AuAc4NaO8 (Cmmm)
functional: ML-r2SCAN
predicted band gap Eg: 2.15 eV

AuInS2 (Pna21), (120) surface
functional: ML-r2SCAN+rVV10
surface energy γ: 0.43 J m-2

KTa0.5Nb0.5O3/Sr0.5Ca0.5ZrO3 interface, strained to Ba0.5Pb0.5TiO3 (001)
functional: an ML model of a dielectric-dependent hybrid+SOC
remark: this method failed a lab check
valence band offset Ev(first layer) − Ev(second layer): 0.35 eV

monolayer WS2 on Bi(0001)
functional: ML-r2SCAN+rVV10
unrelaxed work of separation W_sep: 0.28 J m-2